Machine-learning estimates, not calculations

K$_\text{Ga}$–Zr$_\text{Ga}$ in wurtzite GaN (P6$_{3}$mc, hexagonal) was studied in surrogate HSE06 hybrid DFT (remark: shallow levels aren't counted), where its (-/0) defect level below the bottom of the conduction band equals 2.21 eV.
Sn on La's site next to Zn on Al's site in rhombohedral LaAlO3 (R-3c) was studied in ML-estimated HSE06 hybrid DFT (remark: shallow levels aren't counted), where its (0/+) defect level below the bottom of the conduction band equals 4.73 eV.